Machine-learning estimates, not calculations

Crystal	Theory	Remark	Work of interfacial separation [J/m^2]
cubic Rb<sub>2</sub>SnCl<sub>6</sub>(111) on a hexagonal InN(0001)A substrate	ML-predicted r2SCAN+rVV10	-	0.71
Pm-3m SrTl(110) on P63/mmc La(0001)	ML-predicted r2SCAN+rVV10	-	1.47
bcc Mo(111) on a rhombohedral CdCl<sub>2</sub>(0001) substrate	ML-predicted r2SCAN+rVV10	this method failed a lab check: work of separation	0.61
orthorhombic ScSi(010) on a WC-type ZrTe(10-11) substrate	ML-predicted r2SCAN+rVV10	-	2.09
TaN(10-11) (P-62m) on a kagome CoSn(10-10) substrate	ML-predicted r2SCAN+rVV10	-	2.69
P63/mcm Zr5Al3C(10-10) on I-42d MgGeAs2(110)	ML-predicted r2SCAN+rVV10	this method failed a lab check: work of separation	2.21
Pm-3m LaMg(110) on Pm-3m TbMg(110)	ML-predicted r2SCAN+rVV10	-	1.78
bcc Li(100) on a hexagonal Ti<sub>5</sub>Si<sub>3</sub>(10-10) substrate	ML-predicted r2SCAN+rVV10	-	1.9
Pm-3m ScPd3(111) on P42/mnm TaO2(100)	ML-predicted r2SCAN+rVV10	-	2.12
cubic ScAl<sub>3</sub>(100) on a cubic GaAs(110) substrate	ML-predicted r2SCAN+rVV10	this method failed a lab check: work of separation	1.44
I4/mcm Mo2B(001) on Fm-3m Ag(100)	ML-predicted r2SCAN+rVV10	-	3.15
Pm-3m BaSnO3(110) on P-3m1 BaMg2Bi2(0001)	ML-predicted r2SCAN+rVV10	-	1.24